Estimated by a model fitted to DFT

cubic RuAl(100) on top of orthorhombic Sr2Sn(001) by estimated r2SCAN+rVV10 (remark: this method failed a lab check: work of separation) => ideal work of separation 2.54 J/m²
fcc Al(111) on top of cubic Li3Sb(100) by estimated r2SCAN+rVV10 (remark: this method failed a lab check: work of separation) => ideal work of separation 0.81 J/m²
orthorhombic CaBr2(110) on top of tetragonal SnO2(100) by estimated r2SCAN+rVV10 => ideal work of separation 0.77 J/m²
tetragonal Ba2CaWO6(001) on top of rhombohedral KPrS2(10-14) by estimated r2SCAN+rVV10 => ideal work of separation 1.12 J/m²
cubic TiN(100) on top of monoclinic As2S3(010) by estimated r2SCAN+rVV10 (remark: this method failed a lab check: work of separation) => ideal work of separation 0.72 J/m²
cubic BaSnO3(100) on top of rhombohedral KErS2(10-14) by estimated r2SCAN+rVV10 => ideal work of separation 1.68 J/m²
fcc Cu(110) on top of trigonal La2O3(0001) by estimated r2SCAN+rVV10 (remark: this method failed a lab check: work of separation) => ideal work of separation 1.25 J/m²
monoclinic LaTaO4(001) on top of cubic LaAlO3(110) by estimated r2SCAN+rVV10 => ideal work of separation 1.85 J/m²
C2/m Nb6C5(11-1) on Fm-3m Ir(111) by estimated r2SCAN+rVV10 => ideal work of separation 4.16 J/m²
TiO2-terminated SrTiO3(001)–CuZn(110) interface by estimated r2SCAN+rVV10 (remark: this method failed a lab check: a work of adhesion's change between two substrates) => ideal work of separation 0.93 J/m²
I-42d CuAlS2(110) on C2/m AlNbO4(110) by estimated r2SCAN+rVV10 => ideal work of separation 1.15 J/m²
hexagonal LaCu2(0001) on top of C15 YPt2(111) by estimated r2SCAN+rVV10 => ideal work of separation 3.08 J/m²